Approximate values from a learned model for possibly hypothetical materials (not first-principles results).

Formula, Symmetry, System, Method, Remark, Result
Ag3SbS4, Pmn21, interstitial P, "an ML model of the study of a defect (r2SCAN, against HSE06's band edges)", further charges may be stable, "formation energy of the defect with the Fermi level at mid-gap, under growth conditions that favour it 2.19 eV"
Be7O8Zn, "Cmc21, no. 36", -, ML-r2SCAN, without LO-TO splitting, highest-frequency Γ mode without LO–TO splitting 920 cm-1
N3O2P2Sc, "P21/c, no. 14", N vacancy, ML-HSE06, further charges may be stable, transition level ε(+/0) measured from the VBM 2.82 eV
body-centered cubic Mo, -, S in dilute solid solution, ML-r2SCAN, -, solution enthalpy referenced to the pure solute element 1.24 eV
"Al0.9375In0.0625N/Ga0.5Al0.5N heterojunction, coherently strained to (10−10)-oriented GaN", -, -, ML-HSE06 + SOC, this method failed a lab check, VBO (In0.0625Al0.9375N − Al0.5Ga0.5N) -0.26 eV
Sc3Se6Y, "P21/m, no. 11", N incorporated on the Se sublattice, ML-HSE06, further charges may be stable, transition level ε(+/0) measured from the VBM 0.01 eV
F-43m CdTe(110) on P63/mmc SrCuAs(0001), -, -, ML-r2SCAN+rVV10 with HSE06 band edges, -, VBO (CdTe − SrCuAs) -1.51 eV
Ru (0001)/1L-GeSe junction, -, -, ML-r2SCAN+rVV10, -, unrelaxed work of separation W_sep 2.51 J/m²
La2O2Se (01-11) [P-3m1] grown on Cu3NbS4 (100) [P-43m], -, -, ML-r2SCAN+rVV10 with HSE06 band edges, -, VBO (La2O2Se − Cu3NbS4) 0.40 eV
C solute in hcp Co at 700 K, -, -, ML-r2SCAN, -, ΔG_seg (bulk → GB) -0.55 eV
Al5Rh4, "I4/mmm, no. 139", -, ML-PBEsol, -, ΔEf -0.91 eV/atom
melt-quenched amorphous Se0.31Ge0.29S0.23Sb0.09Si0.08, -, -, an ML model of a learned potential, -, mass per unit volume 3.92 g cm⁻³
AlIn8Mo2Rh3Si, "Pmm2, no. 25", -, ML-r2SCAN, -, Drude plasma energy ħΩ_p 2.86 eV
BaMgO6Pt2, "P-31m, no. 162", -, ML-HSE06, -, predicted band gap Eg 3.97 eV
InGaO3, R-3, "Si on Ga's site, in the growth that favours it most", ML-r2SCAN with HSE06 band edges, further charges may be stable, defect formation energy E^f for a mid-gap Fermi level -0.66 eV
B2CsPt2, "P4/mmm, no. 123", -, ML-r2SCAN+rVV10, -, predicted band gap Eg 0.00 eV
monolayer PbI2 on Re(0001), -, -, ML-r2SCAN+rVV10 with HSE06 band edges, this method failed a lab check, n-type Schottky barrier -0.09 eV
NaGaSn, I4mm, -, ML-PBEsol + SOC, -, resistivity ρ at 300 K 29.8 μΩ cm
S7SeZr4, "P3m1, no. 156", Zr-on-S antisite, ML-HSE06, further charges may be stable, transition level ε(0/-) measured from the VBM 1.55 eV
Ag2AlLiZr2, "P4/mmm, no. 123", -, ML-r2SCAN, -, Drude plasma energy ħΩ_p 3.90 eV
Te in the Ni matrix (T = 850 K), -, -, ML-r2SCAN, -, ΔG_seg (bulk → GB) -0.92 eV
polar Dion–Jacobson phase CsNb2NdO7, -, -, ML-r2SCAN+rVV10, -, shear elastic modulus 43.3 GPa
Co6FeGe3, "P21/m, no. 11", -, ML-r2SCAN, -, Drude plasma energy ħΩ_p 4.13 eV
"Ga0.1875Al0.8125As/InP heterojunction, coherently strained to (001)-oriented GaAs0.125P0.875", -, -, ML-HSE06 + SOC, this method failed a lab check, CBO (InP − Al0.8125Ga0.1875As) -0.20 eV
Si21.1Mg11.9Ca6.2Al4.8O33.1N23 glass, -, -, ML-r2SCAN, a learned potential made the glass, static dielectric constant ε0 9.4
"Ga0.3125In0.6875As/InP0.5As0.5 heterojunction, coherently strained to (001)-oriented InP", -, -, ML-HSE06 + SOC, this method failed a lab check, CBO (InAs0.5P0.5 − In0.6875Ga0.3125As) 0.18 eV
YNi contact to AlN (10-10), -, -, ML-r2SCAN, -, interfacial energy 1.21 J/m²
SrAuGaSe3, P4cc, -, ML-G0W0 with spin-orbit coupling, -, predicted band gap Eg 2.29 eV
Bi2O2Se3Sr2, "Pbam, no. 55", -, ML-HSE06, -, electronic part of the relative permittivity (εel) 7.85
Ac8Pd9Se12 (101), "I-42d, no. 122", from the bulk band edges, ML-r2SCAN+rVV10, -, VBM depth below vacuum 4.40 eV
GeRh2Sc2, "C2/c, no. 15", -, ML-r2SCAN, -, Drude plasma energy ħΩ_p 2.82 eV
ThNi2In, Pmma, -, ML-r2SCAN, -, bulk elastic modulus 102 GPa